formula, symmetry, functional, m_e* [mₑ]
LiSbAs2, #15, ML-r²SCAN+rVV10, 0.3
Sr7HgO8, #225, ML-DFT (r2SCAN), 0.4
NaLiThO3, #11, ML-DFT (r2SCAN), 0.7
Mn2VFe2WO10, #8, ML-r²SCAN+U, 6
BiCuSI2, P3m1, ML-r²SCAN+rVV10, 0.3
Na3LaAl2S6, #12, ML-DFT (r2SCAN), 0.7
AgZnAsS3, #221, ML-DFT (r2SCAN), 0.5
MgOsAlO6, #102, ML-r²SCAN+U, 3
KMoO3(IO3), #14, ML-DFT (r2SCAN), 5
perite (PbBiO2Cl), -, ML-r²SCAN+U, 0.4
La17Sc6RuO36, #1, ML-DFT (r2SCAN), 22
C20H24N2O6Ga2, #2, ML-r²SCAN+rVV10, 7
BeAs2O6, #5, ML-DFT (r2SCAN), 0.6
SrCeBr6, #15, ML-r²SCAN+rVV10, 48
BaAl4As2O12, #87, ML-DFT (r2SCAN), 0.6
Mg3Te2Se, #128, ML-r²SCAN+rVV10, 0.3
K2In2GeSe6, #2, ML-r²SCAN+rVV10, 0.5
LaCrWO6, #2, ML-r²SCAN+U, 3
Cs3SrNi2F9, P-3m1, ML-r²SCAN+U, 25
K3LiPu2S6, #12, ML-r²SCAN+rVV10, 14
Li2TcCl6, #148, ML-r²SCAN+rVV10, 6
Cr3O8, #147, ML-r²SCAN+U, 6
Cs6NbSb3, P21/m, ML-DFT (r2SCAN), 1.7
Zn4WN4Te, #82, ML-DFT (r2SCAN), 0.7